formula, symmetry, theory, static k value
LiAlS2, #9, ML-DFT-r2SCAN, 6.55